Neural-network predictions

AlZrSi (No. 190) | ML-r²SCAN | ρλ 20.6 ×10⁻¹⁶ Ω m²
Fe₉GdLa₂ (No. 166) | ML-r²SCAN | ρλ 19.7 ×10⁻¹⁶ Ω m²
CrW₃V₂ (No. 65) | ML-r²SCAN | ρλ 8.9 ×10⁻¹⁶ Ω m²
ScMn7 (Fm-3m) | ML-r²SCAN | ρλ 16.1 ×10⁻¹⁶ Ω m²
In₃Zn₄AgCa₂ (No. 139) | ML-r²SCAN | ρλ 12.7 ×10⁻¹⁶ Ω m²
Ru₃Sc₇ (No. 12) | ML-r²SCAN | ρλ 26.1 ×10⁻¹⁶ Ω m²
FeScZr₄ (No. 124) | ML-r²SCAN | ρλ 21.7 ×10⁻¹⁶ Ω m²
RuTi₅ (No. 12) | ML-r²SCAN | ρλ 13.5 ×10⁻¹⁶ Ω m²